| Compound | Symmetry | Functional | Result |
|---|---|---|---|
| MgCs2Te2 | Ibam, #72 | ML-r²SCAN+rVV10 | single-crystal elastic constant C12 11 GPa |
| RuCo2YC | P2/m, #10 | ML-r2SCAN meta-GGA | Young's modulus E 216 GPa |
| Sn2Ni15GeAs6 | I4/mmm, #139 | ML-r2SCAN meta-GGA | R(650 nm) 63.2 % |
| C7H7N2O8Pr | P-1, #2 | ML-HSE06 hybrid DFT | birefringence magnitude 0.243 |